Values estimated by a neural network (not calculations):

When a N self-interstitial (N$_{\mathrm{i}}$) in Na$_2$VPN$_4$ (No. 82) is calculated with ML-r2SCAN with HSE06 band edges (remark: further charges may be stable), the acceptor level (0/-) above E$_v$ is 2.3 eV. When an O vacancy (VO) in potassium orthotungstate (K$_2$WO$_4$) (No. 58) is calculated with ML-HSE06 (remark: further charges may be stable), the acceptor level (0/-) above E$_v$ is 6.0 eV.